Estimates, from a fitted model

# ML-estimated thermal conductivity k [W/(m K)]; ML-estimated hardness [gigapascals]
Ta2FeNO5, 3.11, 9.0
HfSiS4, 2.72, 4.04
Fe3Tl, 10.4, 2.87
Y2.85In0.15Al5O12 (Ia-3d), 9.3, 16.0
CuCr1.23Ge0.77S4, 1.32, 4.15
Ca3SbFe3Br6Cl3, 1.03, 1.38
Sc1.2Yb0.8Si2O7, 5.1, 10.7
Eu4P2O (I4/mmm), 1.59, 3.67
Mg3Al2Ge3O12 (Ia-3d), 4.42, 13.6
Mg0.6Cd1.4OsS6, 2.66, 3.75
Na3GaN2, 4.81, 4.22
AlRuSbO6 (P42nm), 10.8, 16.0
HfSi8S2F4, 3.70, 5.4
VCS3 (R-3c), 3.93, 3.30
Rb3Be3Al2Sb2As3, 2.70, 3.49
ScTi6Ag3Te10, 0.86, 2.42
SiTeAg9C3OF5, 0.54, 1.95
RbPb2Cl5, 0.472, 0.341
InP0.7Sb0.3, 8.7, 3.93
BiCrSe3, 1.00, 2.13
Nd3In5O12, 5.8, 9.4
La2Zn9Ge3As12, 1.92, 4.62
Gd0.85Al1.15S3, 1.33, 3.59
YPdGe, 13.3, 5.2
LaScS2O, 2.25, 4.29
CrAgTe2 (I-42d), 0.70, 1.44
NaAs2, 1.32, 1.69
Ca2.88Fe0.0765Co0.0135Mn0.03Al2Si3O12 (Ia-3d), 6.8, 15.0
YbScSi2O7, 4.91, 10.6
C2O7Tm2, 2.55, 5.2
CaFPbBiS3, 0.92, 1.27
Rb0.6Na0.4F, 1.72, 0.56